These calculated values have been blurred a little, so none is exact.

The short answer is that the approximate HSE06 hybrid DFT energy of segregation from the silicon interior to the interface for the Si0.75Ge0.25/Si(110) heterojunction with Mg on an interfacial Ge or Si site (1.19×10¹⁴ cm⁻²) (remark: another sort of site lies lower; the alloy is an ordered stand-in) is -0.30 eV.
Question: For the Si0.5Ge0.5/Ge(001) heterojunction with Cu incorporated interstitially at the interface (0.78×10¹⁴ cm⁻²) (remark: another sort of site lies lower; the alloy is an ordered stand-in), what is the bulk-to-interface segregation energy ΔE_seg (Si0.5Ge0.5 bulk reference) in approximate r2SCAN meta-GGA? Answer: 0.00 eV.
Approximate r2SCAN meta-GGA predicts the bulk-to-interface segregation energy ΔE_seg (In0.5Ga0.5P bulk reference) for an interstitial hydrogen atom at the interface of In0.5Ga0.5P grown on (001)-oriented GaAs (1.56×10¹⁴ cm⁻²) to be about 0.05 eV.
According to approximate HSE06 hybrid DFT, the energy of segregation from the germanium interior to the interface for F as an interstitial at the interface of GaAs on Ge(110) (1.46×10¹⁴ per cm²) equals -0.25 eV.
Evaluating the bulk-to-interface segregation energy ΔE_seg (Si0.75Ge0.25 bulk reference) for the Si0.75Ge0.25/Si(110) heterojunction with Bi on an interfacial Ge or Si site (1.19×10¹⁴ cm⁻²) (remark: the alloy is an ordered stand-in) with approximate HSE06 hybrid DFT gives about -0.06 eV.
Result for Sn substituting for Ge at the interface between GaAs and the Ge(110) substrate (1.46×10¹⁴ cm⁻²), approximate r2SCAN meta-GGA level, energy of segregation from the germanium interior to the interface: -0.04 eV.
Going by approximate r2SCAN meta-GGA, the energy of segregation from the silicon interior to the interface for the Si0.5Ge0.5/Si(110) heterojunction with Ga on an interfacial Ge or Si site (1.19×10¹⁴ cm⁻²) (remark: the alloy is an ordered stand-in) should be -0.3 eV.
In the approximate r2SCAN meta-GGA description of C incorporated on Ge or Si sites at the boundary between the Ge layer and the underlying Si(110) (0.8×10¹⁴ cm⁻²), the energy of segregation from the silicon interior to the interface is -0.06 eV.
